Output of a DFT surrogate for materials that may not exist (not calculations).

crystalline V3Pb/amorphous Al2O3
functional: ML-DFT (r2SCAN)
remark: a learned potential made the glass; this method failed a lab check
effective gate work function φ_m,eff: 3.95 eV